# Approximate values from a learned model for known or invented materials (not simulated directly)

Formula	Space group	Theory	Result
SnMnSb (tin manganese antimonide)	P4/nmm, #129	ML-DFT (r2SCAN)	Weiss temperature θW -349 K
Sr2Be3Al2SiO10	R3m, #160	ML-DFT (r2SCAN)	cohesion energy 6.19 eV atom⁻¹